Estimates from a network trained on simulations.

With ML-HSE06 + SOC, we obtain for the junction between Mg0.3125Zn0.6875O and In0.125Al0.875N, (10−10) orientation, at the in-plane lattice constant of ZnO (remark: this method failed a lab check) a valence band discontinuity ΔEv (positive if higher in Mg0.3125Zn0.6875O) of 0.16 eV.

With ML-HSE06 + SOC, we obtain for Al0.9375Ga0.0625Sb/In0.75Al0.25P on InAs(001) (remark: this method failed a lab check) a valence band discontinuity ΔEv (positive if higher in Al0.9375Ga0.0625Sb) of 0.57 eV.

With ML-HSE06 + SOC, we obtain for the junction between In0.5625Ga0.4375As0.8125P0.1875 and AlAs0.625Sb0.375, (001) orientation, at the in-plane lattice constant of GaAs (remark: this method failed a lab check) a valence band discontinuity ΔEv (positive if higher in In0.5625Ga0.4375As0.8125P0.1875) of -0.04 eV.

Calculations on In0.5Ga0.5As/AlP0.625Sb0.375 on InP(001) with ML-HSE06 + SOC (remark: this method failed a lab check) yield a valence band discontinuity ΔEv (positive if higher in In0.5Ga0.5As) of 0.10 eV.

Calculations on the junction between AlAs0.5Sb0.5 and Cd0.125Mg0.875Se, (001) orientation, at the in-plane lattice constant of InP with ML-HSE06 + SOC (remark: this method failed a lab check) yield a valence band discontinuity ΔEv (positive if higher in AlAs0.5Sb0.5) of 1.84 eV.

Calculations on the junction between Si0.15625Ge0.84375 and Si0.90625Ge0.09375, (001) orientation, at the in-plane lattice constant of Si0.5Ge0.5 with ML-HSE06 + SOC (remark: this method failed a lab check) yield a valence band discontinuity ΔEv (positive if higher in Si0.15625Ge0.84375) of 0.58 eV.

Calculations on the junction between In0.1875Al0.8125As0.625Sb0.375 and In0.875Al0.125P, (001) orientation, at the in-plane lattice constant of In0.625Al0.375As with ML-HSE06 + SOC (remark: this method failed a lab check) yield a valence band discontinuity ΔEv (positive if higher in In0.1875Al0.8125As0.625Sb0.375) of 0.44 eV.

With ML-HSE06 + SOC, we obtain for the junction between In0.3125Ga0.6875As0.4375P0.125Sb0.4375 and In0.3125Al0.6875As0.625Sb0.375, (001) orientation, at the in-plane lattice constant of InP (remark: this method failed a lab check) a valence band discontinuity ΔEv (positive if higher in In0.3125Ga0.6875As0.4375P0.125Sb0.4375) of 0.28 eV.

With ML-HSE06 + SOC, we obtain for the junction between InP and Al0.1875Ga0.8125As0.625Sb0.375, (001) orientation, at the in-plane lattice constant of InAs (remark: this method failed a lab check) a valence band discontinuity ΔEv (positive if higher in InP) of -0.63 eV.

Calculations on the junction between In0.375Ga0.625As0.125Sb0.875 and Al0.0625Ga0.9375As0.125Sb0.875, (001) orientation, at the in-plane lattice constant of GaSb with ML-HSE06 + SOC (remark: this method failed a lab check) yield a valence band discontinuity ΔEv (positive if higher in In0.375Ga0.625As0.125Sb0.875) of 0.09 eV.

With ML-HSE06 + SOC, we obtain for the junction between In0.125Al0.875As and Zn0.375Cd0.25Mg0.375S0.125Se0.875, (001) orientation, at the in-plane lattice constant of InP (remark: this method failed a lab check) a valence band discontinuity ΔEv (positive if higher in In0.125Al0.875As) of 0.94 eV.

With ML-HSE06 + SOC, we obtain for the junction between In0.3125Ga0.6875As0.0625Sb0.9375 and GaSb, (001) orientation, at the in-plane lattice constant of GaSb (remark: this method failed a lab check) a valence band discontinuity ΔEv (positive if higher in In0.3125Ga0.6875As0.0625Sb0.9375) of 0.07 eV.

Calculations on the junction between In0.8125Al0.1875Sb and In0.5625Ga0.4375Sb, (001) orientation, at the in-plane lattice constant of In0.5625Al0.4375Sb with ML-HSE06 + SOC (remark: this method failed a lab check) yield a valence band discontinuity ΔEv (positive if higher in In0.8125Al0.1875Sb) of -0.05 eV.

With ML-HSE06 + SOC, we obtain for the junction between Zn0.5Cd0.5Se and In0.5625Al0.1875Ga0.25As0.8125P0.1875, (110) orientation, at the in-plane lattice constant of InP (remark: this method failed a lab check) a valence band discontinuity ΔEv (positive if higher in Zn0.5Cd0.5Se) of -0.74 eV.

Calculations on InAs0.125P0.875/CdSe on ZnS0.0625Te0.9375(001) with ML-HSE06 + SOC (remark: this method failed a lab check) yield a valence band discontinuity ΔEv (positive if higher in InAs0.125P0.875) of 0.47 eV.

Calculations on the junction between InAs0.125P0.4375Sb0.4375 and In0.125Ga0.875As0.125Sb0.875, (001) orientation, at the in-plane lattice constant of GaSb with ML-HSE06 + SOC (remark: this method failed a lab check) yield a valence band discontinuity ΔEv (positive if higher in InAs0.125P0.4375Sb0.4375) of -0.28 eV.

Calculations on the junction between InAs0.625P0.1875Sb0.1875 and In0.1875Al0.8125As0.375Sb0.625, (110) orientation, at the in-plane lattice constant of GaSb with ML-HSE06 + SOC (remark: this method failed a lab check) yield a valence band discontinuity ΔEv (positive if higher in InAs0.625P0.1875Sb0.1875) of 0.01 eV.

Calculations on Hg0.625Mg0.375Te/Hg0.5625Cd0.4375Te on CdTe(001) with ML-HSE06 + SOC (remark: this method failed a lab check) yield a valence band discontinuity ΔEv (positive if higher in Hg0.625Mg0.375Te) of -0.18 eV.

With ML-HSE06 + SOC, we obtain for In0.3125Al0.6875Sb/GaSb on GaSb(110) (remark: this method failed a lab check) a valence band discontinuity ΔEv (positive if higher in In0.3125Al0.6875Sb) of -0.15 eV.

With ML-HSE06 + SOC, we obtain for the junction between GaAs0.3125Sb0.6875 and In0.5625Al0.4375As, (001) orientation, at the in-plane lattice constant of InP (remark: this method failed a lab check) a valence band discontinuity ΔEv (positive if higher in GaAs0.3125Sb0.6875) of 0.82 eV.

Calculations on the junction between In0.1875Ga0.8125As0.875P0.125 and In0.625Al0.375As, (001) orientation, at the in-plane lattice constant of GaSb with ML-HSE06 + SOC (remark: this method failed a lab check) yield a valence band discontinuity ΔEv (positive if higher in In0.1875Ga0.8125As0.875P0.125) of 0.34 eV.

With ML-HSE06 + SOC, we obtain for Hg0.5Zn0.5S/Ge on GaAs(001) (remark: this method failed a lab check) a valence band discontinuity ΔEv (positive if higher in Hg0.5Zn0.5S) of -1.43 eV.

With ML-HSE06 + SOC, we obtain for In0.9375Al0.0625As0.9375Sb0.0625/In0.6875Al0.0625Ga0.25As on InP(110) (remark: this method failed a lab check) a valence band discontinuity ΔEv (positive if higher in In0.9375Al0.0625As0.9375Sb0.0625) of 0.21 eV.

With ML-HSE06 + SOC, we obtain for the junction between GaAs and In0.5625Al0.4375P, (001) orientation, at the in-plane lattice constant of GaP (remark: this method failed a lab check) a valence band discontinuity ΔEv (positive if higher in GaAs) of 0.74 eV.

With ML-HSE06 + SOC, we obtain for the junction between InP and Al0.125Ga0.875As0.625Sb0.375, (001) orientation, at the in-plane lattice constant of InAs0.4375P0.5625 (remark: this method failed a lab check) a valence band discontinuity ΔEv (positive if higher in InP) of -0.72 eV.

Calculations on the junction between In0.75Al0.25As and In0.375Al0.625As0.5Sb0.5, (001) orientation, at the in-plane lattice constant of GaSb with ML-HSE06 + SOC (remark: this method failed a lab check) yield a valence band discontinuity ΔEv (positive if higher in In0.75Al0.25As) of -0.15 eV.

With ML-HSE06 + SOC, we obtain for the junction between In0.875Ga0.125As and In0.25Al0.75As0.25Sb0.75, (001) orientation, at the in-plane lattice constant of GaAs (remark: this method failed a lab check) a valence band discontinuity ΔEv (positive if higher in In0.875Ga0.125As) of -0.41 eV.

With ML-HSE06 + SOC, we obtain for the junction between Zn0.8125Cd0.1875Se and Si0.25Ge0.75, (001) orientation, at the in-plane lattice constant of GaAs (remark: this method failed a lab check) a valence band discontinuity ΔEv (positive if higher in Zn0.8125Cd0.1875Se) of -1.23 eV.

With ML-HSE06 + SOC, we obtain for the junction between In0.1875Al0.0625Ga0.75As and In0.9375Al0.0625P, (001) orientation, at the in-plane lattice constant of In0.9375Al0.0625P (remark: this method failed a lab check) a valence band discontinuity ΔEv (positive if higher in In0.1875Al0.0625Ga0.75As) of 0.53 eV.

With ML-HSE06 + SOC, we obtain for AlSb/InAs0.25P0.625Sb0.125 on InP(110) (remark: this method failed a lab check) a valence band discontinuity ΔEv (positive if higher in AlSb) of 0.44 eV.

Calculations on the junction between Ge and Al0.1875Ga0.8125As, (001) orientation, at the in-plane lattice constant of In0.375Ga0.625As with ML-HSE06 + SOC (remark: this method failed a lab check) yield a valence band discontinuity ΔEv (positive if higher in Ge) of 0.63 eV.

With ML-HSE06 + SOC, we obtain for the junction between In0.5Ga0.5As and In0.125Ga0.875As, (001) orientation, at the in-plane lattice constant of GaSb (remark: this method failed a lab check) a valence band discontinuity ΔEv (positive if higher in In0.5Ga0.5As) of -0.14 eV.